Estimated by a model fitted to DFT

At the estimated HSE06 level, Ge on Si's site next to P on Si's site in low quartz (SiO2) shows a binding energy at E_F = mid-gap of 0.09 eV.

According to ML-predicted HSE06, the 1NN complex of the B_Si substitutional defect with W at a site normally held by Si in β-SiC (remark: shallow levels aren't counted) has a thermodynamic +1/0 level above the valence band of 1.7 eV.

At the ML-estimated HSE06 level, a vacancy of O next to interstitial F in baddeleyite (ZrO2) (remark: shallow levels aren't counted) shows a location of ε(+2/+1) above the valence band edge of 0.55 eV.

At the ML-estimated r2SCAN level, Cd substituting Si and migrating via a Si vacancy with charge -2 in Si (diamond-cubic) shows a migration barrier of 1.81 eV.

At the ML-estimated HSE06 level, the Re_Hf-Cr_i complex in baddeleyite-type HfO2 shows a pair binding energy (Re_Hf(+2) + Cr_i(+3) → Re_Hf–Cr_i(+5)) of -1.1 eV.

At the ML-HSE06 level, interstitial Cu atoms, q = -1 in rock-salt MgO shows an energy barrier for diffusion (excluding formation) of 0.66 eV.

At the estimated HSE06 level, the first-neighbour pair formed by substitutional P on the O site and one O atom in an interstitial position in θ-Al2O3 shows an energy gain upon P_O(-1) + O_i(0) → P_O–O_i(-1) of 2.24 eV.

At the ML-predicted HSE06 level, Ge on B's site next to interstitial N in cubic BAs (remark: shallow levels aren't counted) shows a +1/0 thermodynamic level (from VBM) of 0.1 eV.